Estimates for ideal, clean interfaces

## YSe (100) covered by Ta₂N (10-10)
estimated r2SCAN+rVV10 results
work of separation: 1.81 J/m^2

## Pnma ZrGe(001) on P-3m1 La2O2S(0001)
estimated r2SCAN+rVV10 results
remark: this method failed a lab check: work of separation
work of separation: 1.57 J/m^2

## K₂Te (110) covered by ZrRh₃ (100)
estimated r2SCAN+rVV10 results
remark: this method failed a lab check: work of separation
work of separation: 1.29 J/m^2

## I-42m Cu2ZnSiTe4(001) on R-3m CuGaO2(01-12)
estimated r2SCAN+rVV10 results
work of separation: 0.65 J/m^2